Machine-learning estimates, not calculations

When a nearest-neighbor pair of Ta in place of one Ge atom and substitutional F on the O sublattice in quartz-type GeO2 is calculated with ML-predicted HSE06, the pair binding energy for a Fermi level at the host's own trapped hole's level is -0.5 eV.